Learned estimates of DFT results for known or invented materials

At the ML-r2SCAN+U level, tetragonal Si2OS3 (No. 118) (T/K = 300) shows an isotopically pure lattice thermal conductivity of 16.0 W/(m·K).
According to ML-r2SCAN+rVV10, hexagonal ZrBeAl (No. 187) has a G of 105 GPa.
According to an ML model of the study of a defect (r2SCAN, against HSE06's band edges), H in an interstitial position (H_i) in monoclinic Ga2O3 (No. 12) (remark: further charges may be stable) has a defect formation enthalpy at mid-gap E_F under the growth conditions most favourable to the defect of -0.04 eV.
At the ML-r²SCAN level, tetragonal ZnF2 (No. 137) shows an average electron effective mass of 0.45 m0.
According to ML-r²SCAN, aluminum dissolved at low concentration in hexagonal Mn (No. 194) has an enthalpy of dissolution of the solute from its elemental form of -0.70 eV.
According to ML-r²SCAN, monoclinic AlZn4In3As4Se4 (No. 5) has a G of 29.6 GPa.
According to ML-r2SCAN+rVV10 with HSE06 band edges, Be on the Te site (BeTe) in trigonal BeTe (No. 154) (remark: further charges may be stable) has a (0/−) acceptor level above the valence band of 1.29 eV.
According to ML-r²SCAN, monoclinic Rh3Cu7 (No. 12) has a plasma frequency of 4.00 eV.
At the ML-r2SCAN+rVV10 with HSE06 band edges level, single-layer ZrS2 contacted by Hf(0001) (remark: this method failed a lab check) shows an n-type Schottky barrier of 0.61 eV.
According to ML-r2SCAN+rVV10 with HSE06 band edges, cubic VH2(111) on cubic NbRuSb(110) (remark: this method failed a lab check) has an n-type Schottky barrier of 0.31 eV.
At the ML-HSE06 level, triclinic BaMg2Si3O9 (No. 2) shows an ion-clamped dielectric constant of 2.70.
At the ML-r2SCAN+D3 level, amorphous Sb16Ga3Te81 (remark: a learned potential made the glass) shows an energy of formation of 0.04 eV per atom.
At the ML-HSE06 level, interstitial O in PaVO5 (Pnma) (remark: further charges may be stable) shows a (+/0) donor level above the valence band of 1.43 eV.
According to ML-r2SCAN+rVV10, triclinic C11H12O5S (No. 2) has a hole mass of 7.8 m0.
According to ML-r2SCAN with HSE06 band edges, Be on Al's site in Sr3Al3Pu2SbO14 (P321) (remark: further charges may be stable) has a (0/−) acceptor level above the valence band of 1.42 eV.
According to ML-r2SCAN+rVV10 with HSE06 band edges, single-layer WSSe (Se side down) contacted by HfTe2 (remark: this method failed a lab check) has an n-type Schottky barrier of 1.53 eV.
According to ML-r2SCAN+rVV10, monoclinic La6SbP2S3 (No. 12) has a predicted energy band gap of 0.00 eV.
According to ML-r²SCAN, trigonal In8Mo2W7Se17S9 (No. 149) has a K_0 of 26.3 GPa.
At the ML-r2SCAN+rVV10 level, glassy Al2O3-MgO-ZrO2 (molar ratio 38.9:34.7:26.4) (remark: a learned potential made the glass) shows a modulus of elasticity in tension of 139 GPa.
At the ML-r2SCAN+rVV10 with HSE06 band edges level, Fm-3m HfO2(110) on Fd-3m La2Hf2O7(110) shows a valence band discontinuity ΔE_v (positive if higher in HfO2) of 0.61 eV.
At the ML-r2SCAN+rVV10 level, monoclinic Rb3La2Ce2GaSe8 (No. 12) shows a formation energy per atom of -1.89 eV per atom.
At the ML-HSE06 level, tetragonal RbTlCdF4 (No. 107) shows a predicted energy band gap of 5.17 eV.
At the ML-r2SCAN+rVV10 level, glassy Ga2O3-ZnO-In2O3 (34.1 mol% Ga2O3 and 17.4 mol% In2O3, balance ZnO) (remark: a learned potential made the glass) shows a modulus of elasticity in tension of 103 GPa.
At the ML-r2SCAN+rVV10 with HSE06 band edges level, single-layer phosphorene contacted by In(001) (remark: this method failed a lab check) shows an n-type Schottky barrier of 0.35 eV.
According to ML-r²SCAN, Sb/Te site exchange in rhombohedral CuSbTe3 (No. 160) (charge: 0) has a total energy change on exchanging the positions of two nearby atoms of 0.27 eV.
According to ML-r2SCANh, Sc4TiH14C9O10 (Pmn21) has an ion-clamped dielectric constant of 2.87.
According to ML-r2SCAN+rVV10, glassy HfO2-ZrO2-Y2O3 (molar ratio 81.9:14.5:3.6) (remark: a learned potential made the glass) has a material density of 8.67 g/cc.
According to ML-r2SCAN with HSE06's shift, glassy GeO2-SiO2-BaO (molar ratio 57:27:16) (remark: a learned potential made the glass; this method failed a lab check) has a predicted optical gap E_opt from Tauc extrapolation of 4.92 eV.
At the ML-r²SCAN level, the Ag(Hg) alloy at 850 K shows a grain boundary segregation free energy of -0.12 eV.
According to ML-r2SCAN with hybrid band edges, amorphous Y0.6Al0.4O1.5 on 4H-SiC (remark: a learned potential made the glass; this method failed a lab check) has a conduction-band offset ΔE_c (barrier for electrons) of 0.57 eV.
According to ML-r²SCAN, amorphous Ga49Hf40Zn11 oxide (remark: a learned potential made the glass) has a low-frequency dielectric constant of 14.7.
According to ML-r2SCAN+rVV10 with HSE06 band edges, tetragonal CuInSe2(110)/zircon-type TaBO4(110) has a valence band discontinuity ΔE_v (positive if higher in CuInSe2) of 3.71 eV.